Surrogate-model predictions for possibly hypothetical materials (not first-principles results):

ML-DFT (r2SCAN) run on TlTi on amorphous HfSiO4 (remark: a learned potential made the glass; this method failed a lab check) finished: EWF = 4.06 eV